Estimates only: a machine-learned model predicted what each named method would give, and no value below is a calculation or measurement. Some random noise has been added.

The ML-HSE functional places the E_bind for neutral pair from neutral constituents (isolated defects minus complex) for F on P's site next to Zr on In's site in zinc-blende InP (F-43m) at 0.8 eV.
The entry for a pair of adjacent defects in ML MoSe2 comprising the lithium-on-Mo substitution and one palladium atom in place of a host Mo atom (remark: all defects neutral) records the ML-HSE binding energy as about 1.12 eV.
Here the Eb for neutral pair from neutral constituents (> 0 is attractive) for a vacancy of W next to interstitial Au in 2H-WSe2 (P63/mmc) is given by ML-HSE as 2.2 eV.
In ML-HSE, the binding energy of the complex for neutral pair from neutral constituents (energy cost of separating the pair) associated with interstitial F next to interstitial vanadium in rutile SnO2 (P42/mnm) is 3.7 eV.
Entry for a Li–Te defect pair (Li_i–Te_O) in m-hafnium dioxide: ML-HSE binding energy (positive if they attract) (between neutral defects) = 0.0 eV.
The ML-HSE complex binding energy (neutral pair from neutral constituents, positive means attraction) for a fluorine–nitrogen defect pair (F_i–N_i) in zinc-blende InP (F-43m, cubic) is 1.5 eV.
Density functional theory with ML-HSE puts the binding energy E$_b$ for neutral pair from neutral constituents (isolated defects minus complex) for Cd on Zn's site next to Ru on Zn's site in zinc-blende ZnSe (F-43m) at 0.8 eV.
If you need the binding energy of the complex (neutral defects, positive if bound) for the Pt–Li complex (Pt_La–Li_Al) in rhombohedral LaAlO3 (R-3c), ML-HSE gives about 0.4 eV.
The ML-HSE pair binding energy (neutral defects, energy cost of separating the pair) for the complex formed by a substitutional Cl impurity at the O site and Mo in an interstitial position in zinc oxide is -0.6 eV.
ML-HSE puts the pair binding energy (positive = bound) for neutral defects for Sc_Ga-Zn_Ga in alpha-gallium nitride at 0.6 eV.
Density functional theory with ML-HSE puts the complex binding energy (energy cost of separating the pair) for neutral defects for a vacancy of B next to Mg on B's site in BN (F-43m) at about 1.5 eV.
The predicted binding energy (positive if they attract) (between neutral defects) for a Co–Cr defect pair (Co_C–Cr_i) in diamond (carbon), using ML-HSE, is about 3.84 eV.
Q: What is the ML-HSE pairing energy (energy released on pairing) for neutral defects for B on Al's site next to P on Al's site in α-Al2O3 (R-3c)? A: about 2.4 eV.
The ML-HSE association energy (energy released on pairing, with all species neutral) for ML MoTe2 with a single Mo vacancy sitting right next to one nitrogen atom in place of a host Mo atom is about 0.69 eV.
For a pair made of an interstitial Ni atom and an interstitial Cl atom (Ni_i–Cl_i) in rutile O2Sn (#136), ML-HSE gives the pairing energy (neutral defects, energy cost of separating the pair) as 2.1 eV.
Based on ML-HSE, the binding energy (> 0 is attractive) for neutral pair from neutral constituents for Pt at the Ga position neighboring interstitial Ni in zincblende GaP is estimated at 1.15 eV.
With ML-HSE, the association energy (energy released on pairing, with all species neutral) for a defect pair in ML WS2 with an added zirconium atom on top of the layer next to tellurium substituting for S is about 0.4 eV.
The ML-HSE binding energy (positive if they attract) (between neutral defects) for the Ni_i–Be_Mg pair in rocksalt MgO is 3.0 eV.
